# Output of a DFT surrogate for real and hypothetical materials (not first-principles results)

- PtMgSi [Pnma]: ML-r2SCAN 550 nm reflectance 58 %
- Pt6GeY2 [P-62m]: ML-r2SCAN 550 nm reflectance 57 %